Compound; Functional; Remark; Density [g/cc]
amorphous titanium-zirconium-tantalum (71 at.% Ti, 15 at.% Zr and 14 at.% Ta); ML-r²SCAN; a learned potential made the glass; 6.6
amorphous Si52Ni25S23; ML-r2SCAN+rVV10; a learned potential made the glass; 3.5
amorphous Zr67La25Hf8 oxide; ML-r2SCAN+rVV10; a learned potential made the glass; 6.0
non-crystalline Nb28.8Ga4.3O44.2N22.8; ML-r2SCAN+rVV10; a learned potential made the glass; 4.9
non-crystalline phosphorus niobium boron oxynitride (P0.8Nb0.1B0.1O1.225N0.783); ML-r2SCAN+rVV10; a learned potential made the glass; 3.0
non-crystalline Si26.7Sr17O28.1N28.1; ML-r2SCAN+rVV10; a learned potential made the glass; 3.6
amorphous Sn44In34Al16Zn6 oxide; ML-r2SCAN+rVV10; a learned potential made the glass; 6.2
non-crystalline Al-Zr-Y-Si-O (cation ratio Al:Zr:Y:Si = 64:22:11:3); ML-r2SCAN+rVV10; a learned potential made the glass; 4.0
amorphous Ca55Ti19P16Se10 oxide; ML-r2SCAN+rVV10; a learned potential made the glass; 3.4
amorphous cobalt-aluminum-phosphorus (71 at.% Co, 16 at.% Al and 13 at.% P); ML-r²SCAN; a learned potential made the glass; 7.4
non-crystalline Ti-Ge-Zn-O (cation ratio Ti:Ge:Zn = 41:30:29); ML-r2SCAN+rVV10; a learned potential made the glass; 4.4
amorphous Si63Y30B7 oxynitride with 17% N; ML-r2SCAN+rVV10; a learned potential made the glass; 3.4
amorphous Ni90Al10 oxynitride with 10% N; ML-r2SCAN+rVV10; a learned potential made the glass; 5.4
non-crystalline calcium-selenium-sulfur (41 at.% Ca, 23 at.% Se and 36 at.% S); ML-r2SCAN+rVV10; a learned potential made the glass; 3.4
amorphous Au78Zr22 oxide; ML-r2SCAN+rVV10; a learned potential made the glass; 8.1
non-crystalline Sn-Si-Zn-O (cation ratio Sn:Si:Zn = 42:30:28); ML-r2SCAN+rVV10; a learned potential made the glass; 5.0